Surrogate-model predictions for materials that may not exist:

## barium zinc germanate in P2$_{1}$2$_{1}$2$_{1}$, #19
ML-r2SCAN results
static relative permittivity: 11

## La2Sb on AlGaN2(0001)
ML-r²SCAN with HSE06 band edges results
remark: this method failed a lab check
n-type Schottky barrier height: 0.6 eV